ML-r2SCAN on a learned potential's paths predicts that Sr migration by the vacancy mechanism in Sr2RhTaO6 in I4/m (charge: 2, path: the easiest) has a migration barrier Em of 3.0 eV.

ML-r2SCAN on a learned potential's paths gives vacancy-mediated vanadium self-diffusion in ZnV3 in Pm-3n (path: the easiest) a migration barrier Em of 0.5 eV.

ML-r2SCAN on a learned potential's paths gives Mg migration by the vacancy mechanism in Mg3BiN in Pm-3m (charge: 2, path: the easiest) a migration barrier Em of 0.8 eV.

ML-r2SCAN on a learned potential's paths predicts that O migration by the vacancy mechanism in MgNi2TeO6 in P21/c (charge: -2, path: the easiest) has a migration barrier Em of 1.0 eV.

ML-r2SCAN+rVV10 on a learned potential's paths gives vacancy-mediated Se self-diffusion in ZnCd2Se3 in Cmc21 (ion charge: 2, path: the easiest) a migration barrier Em of 1.2 eV.

ML-r2SCAN on a learned potential's paths predicts that vacancy-mediated O self-diffusion in ZrSr3O5 in P-6m2 (ion charge: -2, path: the easiest) has a migration barrier Em of 0.7 eV.

ML-r2SCAN on a learned potential's paths gives vacancy-mediated Ba self-diffusion in HfBa2O4 in Pnma (ion charge: 2, path: the easiest) a migration barrier Em of 1.2 eV.

ML-HSE06 on a learned potential's paths gives vacancy-mediated O self-diffusion in Bi2TbO4Cl in P4/mmm (ion charge: -2, path: the easiest) a migration barrier Em of 0.7 eV.

ML-r2SCAN+rVV10 on a learned potential's paths predicts that Li migration by the vacancy mechanism in NaLi5MgTe4 in P21/m (charge: 2, path: the easiest) has a migration barrier Em of 0.4 eV.

ML-r2SCAN on a learned potential's paths predicts that vacancy-mediated Ga self-diffusion in gallium niobate (GaNbO4) in C2/m (ion charge: 3, path: the easiest) has a migration barrier Em of 1.6 eV.

ML-HSE06 on a learned potential's paths gives Cu migration by the vacancy mechanism in Cu2HgSiTe4 in Pmn21 (charge: 1, path: the easiest) a migration barrier Em of 0.8 eV.

ML-HSE06 on a learned potential's paths gives vacancy-mediated Ni self-diffusion in Ni4MgO8 in R3m (ion charge: 2, path: the easiest) a migration barrier Em of 1.2 eV.

ML-HSE06 on a learned potential's paths predicts that Se migration by the interstitial mechanism in MgHgSe2 in P-4m2 (path: the easiest) has a migration barrier Em of 0.3 eV.

ML-r2SCAN on a learned potential's paths predicts that P migration by the vacancy mechanism in CsPO3 in P21/c (charge: 2, path: the easiest) has a migration barrier Em of 1.3 eV.

ML-r2SCAN on a learned potential's paths predicts that Cu_i diffusion in Cu18Tl8Ti2TaO22 in P-1 (ion charge: 3, path: the easiest) has a migration barrier Em of 0.4 eV.

ML-r2SCAN on a learned potential's paths predicts that vacancy-mediated Ti self-diffusion in TiBi3SbO9 in P21 (ion charge: 2, path: the easiest) has a migration barrier Em of 2.7 eV.

ML-r2SCAN+rVV10 on a learned potential's paths predicts that B_i diffusion in B7GaP8 in F-43m (ion charge: 3, path: the easiest) has a migration barrier Em of 0.9 eV.

ML-r2SCAN on a learned potential's paths predicts that Mg_i diffusion in InMgSi in P21/m (path: the easiest) has a migration barrier Em of 0.3 eV.

ML-r2SCAN on a learned potential's paths gives Sn migration by the interstitial mechanism in NiSn2 in Fm-3m (path: the easiest) a migration barrier Em of 0.3 eV.

ML-r2SCAN on a learned potential's paths predicts that Ni migration by the interstitial mechanism in NiS in P42/m (charge: 2, path: the easiest) has a migration barrier Em of 0.5 eV.

ML-r2SCAN on a learned potential's paths gives vacancy-mediated B self-diffusion in iron monoboride (FeB) in Pnma (path: the easiest) a migration barrier Em of 0.7 eV.

ML-r2SCAN on a learned potential's paths gives P_i diffusion in C2H6KN4O4P in Fdd2 (ion charge: 2, path: the easiest) a migration barrier Em of 0.9 eV.

ML-r2SCAN on a learned potential's paths gives vacancy-mediated Cu self-diffusion in Cu3As2O8 in P-1 (ion charge: 2, path: the easiest) a migration barrier Em of 1.2 eV.

ML-r2SCAN on a learned potential's paths gives Co migration by the vacancy mechanism in VCoP in Pnma (path: the easiest) a migration barrier Em of 2.5 eV.